Calculated results with some random noise added

* β-Ga2O3, nearest-neighbour pair of a single Ge atom replacing Ga and Hf on the Ga sublattice: approximate HSE06 binding energy, neutral complex from neutral partners -0.62 eV
* wurtzite GaN, complex of Fe on the Ga site and Sc in place of one Ga atom: approximate HSE06 pair binding energy (Fe_Ga(0) + Sc_Ga(0) → Fe_Ga–Sc_Ga(0)) 0.32 eV
* bulk 2H-WSe2, N_Se-H_i pair: approximate HSE06 binding energy for all-neutral constituents 3.4 eV
* wurtzite AlN (P63mc), nearest-neighbour configuration of Si on the Al sublattice and one Ge atom in place of a host Al atom: approximate HSE06 binding energy, neutral complex from neutral partners 1.53 eV
* α-Al2O3 (R-3c), 1NN complex of H at an interstitial site with the Cl_O substitutional defect: approximate HSE06 (remark: a lower state of Cl_O–H_i(+3) may be missing) binding energy when E_F lies at the valence band's top 0.48 eV
* 3C-SiC, H atom at an interstitial site beside a H atom at an interstitial site: approximate HSE06 binding energy of the neutral pair 2.13 eV
* monoclinic ZrO2, Ca-on-Zr substitution as a nearest neighbour of a single Y atom replacing Zr: approximate HSE06 (remark: the host may rearrange around Ca_Zr–Y_Zr(0); the host may rearrange around Ca_Zr(0)) energy released by the reaction Ca_Zr(0) + Y_Zr(0) → Ca_Zr–Y_Zr(0) 0.74 eV
* zinc-blende SiGe (F-43m), B atom occupying a Ge site next to a vacancy on the Ge site, an ordered alloy: approximate HSE06 (remark: B_Ge–v_Ge(-2) can rearrange into a lower defect; v_Ge(-1) can rearrange into a lower defect) complex binding energy, B_Ge(-1) + v_Ge(-1) → B_Ge–v_Ge(-2) 0.1 eV